Rough figures, taken from calculations and perturbed at random

1. Ge (Fd-3m), In(Ge) diffusing via V(Ge) [-1], diamond-cubic: approximate r2SCAN (remark: At the lowest form or the saddle a carrier is only weakly bound, and spreads over much of the supercell) energy barrier for diffusion (excluding formation) (in all three dimensions) 1.66 eV
2. zinc-blende InP, complex of magnesium substituting for indium and a missing phosphorus atom: approximate HSE06 binding energy with the Fermi level at the valence band's top 1.11 eV